A fitted model's guesses for possibly hypothetical materials

With ML-r²SCAN with HSE06 band edges, we obtain for I on O's site in MgSeO3 in P21/m (remark: further charges may be stable) an acceptor ionization energy (0/-) of 3.57 eV.
With ML-r2SCAN meta-GGA, we obtain for a largely disordered Al$_{3}$Ni gate on amorphous ZrO$_{2}$, interfacial oxygen 4.5 nm⁻² (remark: a learned potential made the glass; this method failed a lab check) an effective metal work function of 3.52 eV.